Rough figures, taken from calculations and perturbed at random

According to approximate HSE06, nitrogen replacing oxygen complexed with nitrogen replacing oxygen in orthorhombic HfO2 in Pca21, #29 has an E_bind (neutral defects, > 0 is attractive) of 1.64 eV. At the approximate HSE06 level, lithium replacing gallium complexed with hafnium replacing gallium in beta-Ga2O3 in C2/m, #12 shows an E_bind (neutral defects, > 0 is attractive) of 3.91 eV. According to approximate HSE06, Al on Si's site next to interstitial C in 4H-SiC in P63mc has an E_bind (E_F at midgap, > 0 is attractive) of 1.01 eV. According to approximate HSE06, tantalum replacing hafnium complexed with scandium replacing hafnium in monoclinic HfZrO4 in Pc, #7 (atomically ordered alloy) has an E_bind (E_F at midgap, > 0 is attractive) of 0.18 eV.